Estimates for ideal, clean interfaces

Sr(111)–AlN(11−20) interface; ML-estimated r²SCAN+rVV10 (remark: this method failed its lab check); reversible work per unit area to separate the interface into two free surfaces: 1.39 J/m^2
V2AlC(0001) grown on K2PtCl4(001); ML-estimated r²SCAN+rVV10 (remark: this method failed a lab check: work of separation); work per unit area to separate the interface into two free surfaces: 0.31 J/m^2
FePt(101) grown on ZnPdF6(0001); ML-estimated r²SCAN+rVV10 (remark: this method failed a lab check: work of separation); work per unit area to separate the interface into two free surfaces: 2.28 J/m^2
ZrSi2(010) grown on CaGeN2(100); ML-estimated r²SCAN+rVV10 (remark: this method failed a lab check: work of separation); work per unit area to separate the interface into two free surfaces: 2.92 J/m^2
ScVO4(101) grown on CdTe(110); ML-estimated r²SCAN+rVV10; work per unit area to separate the interface into two free surfaces: 0.41 J/m^2
ZnSnP2(110) grown on Cu3TaSe4(110); ML-estimated r²SCAN+rVV10; work per unit area to separate the interface into two free surfaces: 0.84 J/m^2
LiGa(100) grown on YSb(100); ML-estimated r²SCAN+rVV10; work per unit area to separate the interface into two free surfaces: 1.09 J/m^2
NiSi2(111) grown on BaO(100); ML-estimated r²SCAN+rVV10 (remark: this method failed a lab check: work of separation); work per unit area to separate the interface into two free surfaces: 1.06 J/m^2
hexagonal Co(10-11) grown on Ni3N(11-21); ML-estimated r²SCAN+rVV10; work per unit area to separate the interface into two free surfaces: 3.75 J/m^2
MgB2(10-11) grown on Y2C(0001); ML-estimated r²SCAN+rVV10; work per unit area to separate the interface into two free surfaces: 2.46 J/m^2
In(101)–Ni2B(101) interface; ML-estimated r²SCAN+rVV10 (remark: this method has passed no lab check, and failed one on pairs that react); reversible work per unit area to separate the interface into two free surfaces: 2.67 J/m^2
Mo3Ga(110) grown on NiAl(110); ML-estimated r²SCAN+rVV10; work per unit area to separate the interface into two free surfaces: 4.29 J/m^2